formula; space group; theory; remark; highest zone-center phonon frequency [cm-1]
NaMn₂FeO₆ (sodium manganese iron oxide); P6₃/mcm; ML-r²SCAN+U+rVV10; without LO-TO splitting; 669
Ca₁₃Nb₄V₇CrO₄₃; P-1; ML-DFT-r2SCAN; without LO-TO splitting; 941
ErCu3S3; R-3; ML-r²SCANh; without LO-TO splitting; 333
Li6ZrCo2RuO12; P-1; ML-DFT-r2SCAN; without LO-TO splitting; 742